Estimates from a network trained on simulations for known or invented materials (not calculations).

ML-r2SCAN+rVV10 with HSE06 band edges predicts that Pm-3m SrTl(100) on F-43m ZnS(100), fit 2 (remark: this method failed a lab check) has a hole barrier height of 2.30 eV.